Machine-learning estimates, not calculations

| crystal | method | remark | work of separation [J/m²] |
|---|---|---|---|
| P63mc GaN(11-20) on Pm-3m SrMnO3(100) | ML-r²SCAN+rVV10 | - | 3.1 |
| WC(10-10)/LaPd3(110) interface | ML-r²SCAN+rVV10 | - | 3.4 |
| monoclinic HfO2(10-1)/CsN3(101) interface | ML-r²SCAN+rVV10 | - | 0.9 |
| I4/mmm Y2BiO2(101) on P-3m1 Co2AlSi2(0001) | ML-r²SCAN+rVV10 | - | 1.6 |
| GaAs(111)B/AlAs(111)A interface | ML-r²SCAN+rVV10 | - | 2.4 |
| Ti2AlN(0001)/Li(100) interface | ML-r²SCAN+rVV10 | - | 2 |
| ZrB12(111)/AlB2(0001) interface | ML-r²SCAN+rVV10 | - | 4.9 |
| P63/mmc AlTi4N3(0001) on P4/mmm TaRu(110) | ML-r²SCAN+rVV10 | - | 5.3 |
| Zr(10-10)/Al(100) interface | ML-r²SCAN+rVV10 | - | 3.4 |
| Fm-3m Pd(100) on Pm-3m NiAl(110) | ML-r²SCAN+rVV10 | - | 4.2 |
| Rb2O(111)/NaCl(100) interface | ML-r²SCAN+rVV10 | - | 0.2 |
| LaMg(110)/Ni3N(10-11) interface | ML-r²SCAN+rVV10 | - | 3.5 |
| Im-3m W(110) on Cmcm SrSn(001) | ML-r²SCAN+rVV10 | - | 2 |
| cubic CdSe(100)/LaOBr(001) interface | ML-r²SCAN+rVV10 | - | 0.4 |
| BP(111)A/LiO(0001) interface | ML-r²SCAN+rVV10 | - | 1.5 |
| Pt3Ge2(101)/Y4C5(110) interface | ML-r²SCAN+rVV10 | - | 2.4 |
| SrBiO3(011)/Si(111) interface | ML-r²SCAN+rVV10 | - | 2.1 |
| TiRe(110)/BeO(11-20) interface | ML-r²SCAN+rVV10 | this method failed a lab check: work of separation | 1.3 |
| SnTe(100)/CaS(100) interface | ML-r²SCAN+rVV10 | - | 0.4 |
| CuGaO2(01-12)/Li2PdO2(001) interface | ML-r²SCAN+rVV10 | - | 1.1 |
| Zr3AlN(001)/MgO(100) interface | ML-r²SCAN+rVV10 | this method failed a lab check: work of separation | 0.8 |
| SrS2(001)/YCuO2(11-22) interface | ML-r²SCAN+rVV10 | - | 1.2 |
| Sr(111) on TiAl-ended Ti3AlN(001) (antiperovskite structure) | ML-r²SCAN+rVV10 | this method has passed no lab check, and failed one on pairs that react | 1.4 |
| PtSi(100)/Ta2C(10-10) interface | ML-r²SCAN+rVV10 | - | 4.7 |
| Na3OCl(110)/SrMg2N2(0001) interface | ML-r²SCAN+rVV10 | - | 0.7 |
| Cu6Sn5(001)/Hf3Si2(100) interface | ML-r²SCAN+rVV10 | - | 3.4 |
| Pnna GeAsSe(001) on Pm-3m RbCaF3(100) | ML-r²SCAN+rVV10 | - | 0.3 |
| Al(100)/ZnSe(110) interface | ML-r²SCAN+rVV10 | this method failed a lab check: work of separation | 0.7 |
| Lu(10-11)/ZnIn2Te4(100) interface | ML-r²SCAN+rVV10 | this method failed a lab check: work of separation | 1.9 |
| Au(111)/ZrPtGe(100) interface | ML-r²SCAN+rVV10 | - | 3.4 |
| I4/mcm W5Si3(100) on Fm-3m GdSb(100) | ML-r²SCAN+rVV10 | - | 2.5 |
| WB2(10-12)/hexagonal NbN(10-11) interface | ML-r²SCAN+rVV10 | - | 4.5 |